These calculated values have been blurred a little, so none is exact

According to approximate HSE06, N on Se's site next to a vacancy of W in 2H-WSe2 [P63/mmc] has a complex binding energy (N_Se⁻¹ + Va_W⁻¹ ⇌ (N_Se-Va_W)⁻², positive means attraction) of -0.02 eV.
According to approximate HSE06, the C–vacancy complex (C_As–Va_As) in B3 AlAs has an E(0/-2) - E_VBM of 1.3 eV.